Estimated by a model fitted to DFT

surrogate HSE06 run on diamond cubic silicon (space group Fd-3m, No. 227), Te–Na complex (Te_Si–Naᵢ) (remark: shallow levels aren't counted) finished: (2+/+) double donor level above the valence band = 0.36 eV
surrogate HSE06 run on sinoite (disilicon dinitride oxide), Hf–Lu complex (Hf_Si–Lu_Si) (remark: shallow levels aren't counted) finished: (0/-) acceptor level above the valence band = 1.56 eV